Compound	Space group	Functional	Result
I41/amd MoB(001) on P63/mmc RhTe(10-10)	-	ML-r2SCAN+rVV10	Φ(film) − Φ(substrate) -0.13 eV
PdGa4	C2/m, #12	ML-r2SCAN meta-GGA	worst-axis ρ0λ 18.2 ×10⁻¹⁶ Ω m²
Ac3Ce4Pr3Se12	P3m1, #156	ML-r2SCAN+rVV10	hyperbolic bandwidth 0.000 eV
TiW2Si6	Pmmn, #59	ML-r2SCAN meta-GGA	total magnetic moment per atom 0.000 Bohr magnetons per atom
LaPd	Pnma, #62	ML-r2SCAN meta-GGA	interband part of Im ε(ω) at a photon energy of 2 eV 15.1
LiGeBiSe3	P3m1, #156	ML-r2SCAN meta-GGA	me*[001] 0.84 m_e
Nb3V2Ru3Pt2	R-3m, #166	ML-r2SCAN meta-GGA	plasmonic figure of merit −ε′/ε″ at 633 nm 0.02
Y23ScFeSi7	Fmmm, #69	ML-r2SCAN+rVV10	volume 26.8 Å^3/atom